Crystal & Space group & System & Theory & Remark & Result \\
\hline
Mg$_{5}$Ge$_{2}$Bi$_{4}$Pd$_{5}$Pb$_{2}$ & P-3m1 & - & ML-DFT-r2SCAN & - & formation energy -0.38 eV per atom \\
Ga$_8$Gd$_7$O$_{24}$Tm & No. 8 & interstitial oxygen (O$_{i}$) & ML-DFT-HSE06 & further charges may be stable; 4f levels left out & transition level above valence band (0/-1) 2.98 eV \\